Surrogate-model predictions for possibly hypothetical materials (not first-principles results):

When the In₀.₆₂₅Ga₀.₃₇₅P₀.₁₈₇₅Sb₀.₈₁₂₅–In₀.₆₈₇₅Ga₀.₃₁₂₅As₀.₆₈₇₅Sb₀.₃₁₂₅ heterointerface (substrate: InAs(001)) is calculated with ML-HSE06 with spin–orbit coupling (remark: this method failed a lab check), the valence band lineup (In₀.₆₂₅Ga₀.₃₇₅P₀.₁₈₇₅Sb₀.₈₁₂₅ measured from In₀.₆₈₇₅Ga₀.₃₁₂₅As₀.₆₈₇₅Sb₀.₃₁₂₅) is 0.3 eV.
We ran ML-HSE06 with spin–orbit coupling on the AlP–Ga₀.₂₅In₀.₇₅P heterointerface (substrate: GaP(001)) (remark: this method failed a lab check) and found that its valence band lineup (AlP measured from In₀.₇₅Ga₀.₂₅P) is -0.9 eV.
We ran ML-HSE06 with spin–orbit coupling on Al0.25Ga0.75As0.875Sb0.125/Al0.375Ga0.625P on GaAs(001) (remark: this method failed a lab check) and found that its valence band lineup (Al₀.₂₅Ga₀.₇₅As₀.₈₇₅Sb₀.₁₂₅ measured from Al₀.₃₇₅Ga₀.₆₂₅P) is 0.6 eV.
We ran ML-HSE06 with spin–orbit coupling on Hg0.375Mg0.625Se0.0625Te0.9375/Zn0.25Mg0.75Te on CdTe(001) (remark: this method failed a lab check) and found that its valence band lineup (Hg₀.₃₇₅Mg₀.₆₂₅Se₀.₀₆₂₅Te₀.₉₃₇₅ measured from Zn₀.₂₅Mg₀.₇₅Te) is 0.2 eV.
When the In₀.₈₇₅Al₀.₁₂₅As₀.₈₁₂₅Sb₀.₁₈₇₅–In₀.₃₇₅Al₀.₃₇₅Ga₀.₂₅As heterointerface (substrate: InP(001)) is calculated with ML-HSE06 with spin–orbit coupling (remark: this method failed a lab check), the valence band lineup (In₀.₈₇₅Al₀.₁₂₅As₀.₈₁₂₅Sb₀.₁₈₇₅ measured from In₀.₃₇₅Al₀.₃₇₅Ga₀.₂₅As) is 0.5 eV.
We ran ML-HSE06 with spin–orbit coupling on the In₀.₁₂₅Al₀.₈₇₅As₀.₀₆₂₅Sb₀.₉₃₇₅–In₀.₀₆₂₅Al₀.₃₁₂₅Ga₀.₆₂₅P heterointerface (substrate: AlP(001)) (remark: this method failed a lab check) and found that its valence band lineup (In₀.₁₂₅Al₀.₈₇₅As₀.₀₆₂₅Sb₀.₉₃₇₅ measured from In₀.₀₆₂₅Al₀.₃₁₂₅Ga₀.₆₂₅P) is 1.5 eV.
We ran ML-HSE06 with spin–orbit coupling on the In₀.₆₈₇₅Ga₀.₃₁₂₅As₀.₈₁₂₅P₀.₁₈₇₅–In₀.₄₃₇₅Al₀.₅₆₂₅As₀.₅P₀.₅ heterointerface (substrate: GaAs₀.₆₂₅Sb₀.₃₇₅(001)) (remark: this method failed a lab check) and found that its valence band lineup (In₀.₆₈₇₅Ga₀.₃₁₂₅As₀.₈₁₂₅P₀.₁₈₇₅ measured from In₀.₄₃₇₅Al₀.₅₆₂₅As₀.₅P₀.₅) is 0.5 eV.
We ran ML-HSE06 with spin–orbit coupling on the AlSb₀.₀₆₂₅P₀.₉₃₇₅–Zn₀.₁₂₅Cd₀.₅Mg₀.₃₇₅S heterointerface (substrate: AlP(001)) (remark: this method failed a lab check) and found that its valence band lineup (AlP₀.₉₃₇₅Sb₀.₀₆₂₅ measured from Zn₀.₁₂₅Cd₀.₅Mg₀.₃₇₅S) is 1.2 eV.